Surrogate-model predictions

[ML-estimated hybrid DFT (HSE06)] wurtzite AlN (space group #186), Cl–Zr defect pair (Cl_N–Zr_Al): pair binding energy (> 0 is attractive) for EF at the CBM = 1.28 eV
[ML-hybrid DFT (HSE06)] monoclinic ZrO2 (space group P21/c), As on O's site next to Ta on Zr's site: pair binding energy (> 0 is attractive) for neutral defects = 2.77 eV
[estimated hybrid DFT (HSE06)] α-Al₂O₃, Li–Fe defect pair (Li_Al–Feᵢ): pair binding energy (> 0 is attractive) for Li_Al′′ + Feᵢ••• -> (Li_Al–Feᵢ)• = 3.5 eV
[ML-estimated hybrid DFT (HSE06)] cubic Y₂O₃, vacancy–Be defect pair (V_Y–Beᵢ): pair binding energy (> 0 is attractive) for V_Y× + Beᵢ•• -> (V_Y–Beᵢ)•• = 1.53 eV